Machine-learning estimates for known or invented materials (not first-principles results).

Crystal & Symmetry & Case & Method & Remark & Result \\
\hline
GePS & Pnna & - & ML-r²SCAN+rVV10 & - & electron band mass 0.74 m₀ \\
rhombohedral SnV$_4$S$_8$ & R3m & silicon substitutional on vanadium & ML-HSE06 & further charges may be stable & (0/−) thermodynamic transition level above the valence band edge 0.97 eV \\
tetragonal Sr$_{16}$Hf$_3$ZrTi$_{12}$O$_{48}$ & I4mm & - & ML-HSEsol & - & estimated energy gap 3.60 eV \\
triclinic GeGa$_3$ON$_3$ & P1 & iron substitutional on gallium & an ML model of the study of a defect (r²SCAN, against HSE06's band edges) & further charges may be stable & energy of formation of the defect with the Fermi energy at the gap centre, in the growth limit that favours it 1.42 eV \\
rhombohedral Mg$_3$CaIrO$_6$ & R$\bar{3}$c & Ca and Mg on each other's sites, charge: 0 & ML-r²SCAN & - & antisite pair formation energy (nearby sites) 1.11 eV \\
Cu16Cd8Si7CTe24S8 & Cm & (010) surface & ML-r²SCAN & - & surface energy per unit area 0.40 J m⁻² \\
orthorhombic BaAlN(010) surface & Cmcm & - & ML-r²SCAN & - & WF 1.94 eV \\
Cs$_2$GeF$_6$(111)/Sc$_2$Si$_2$O$_7$(110) heterostructure & - & - & ML-r²SCAN+rVV10 with HSE06 band edges & - & valence-band edge of Cs$_2$GeF$_6$ above that of Sc$_2$Si$_2$O$_7$ -2.59 eV \\
trigonal Mg$_2$Ta$_2$S$_7$ & P3$_2$ & - & ML-r²SCAN & - & static relative permittivity 16.3 \\
hexagonal CdSe (cadmium(II) selenide) & P6$_3$/mmc & (10$\bar{1}$1) facet & ML-r²SCAN & - & IP 5.66 eV \\
Pm-3m ScAl3(100) on I4/mmm Ba4As2O(001) & - & - & ML-r²SCAN+rVV10 & this method failed a lab check & interfacial work of separation 0.94 J m⁻² \\
Na2HgO2 & I4/mmm & Dy on Hg's site, in the growth that favours it most & ML-r²SCAN with HSE06 band edges & further charges may be stable & defect formation energy E^f for a mid-gap Fermi level 2.84 eV \\
hexagonal ZrPdB(10$\bar{1}$2) surface & P6$_3$/mmc & - & ML-r²SCAN & - & WF 3.94 eV \\
orthorhombic CeCoSi$_2$ & Cmcm & - & ML-r²SCAN, quasi-harmonic to first order & - & α$_V$/3 at 300 K (r2SCAN) 9.3 ×10⁻⁶ K⁻¹ \\
orthorhombic CaB$_4$Se$_7$ & Pmn2$_1$ & - & ML-r²SCAN, without spin-orbit coupling, over all directions & - & electron band mass 0.66 m₀ \\
monolayer phosphorene on TaN(100) & - & - & ML-r²SCAN+rVV10 & - & work of adhesion W$_{adh}$ for rigid separation 2.99 J m⁻² \\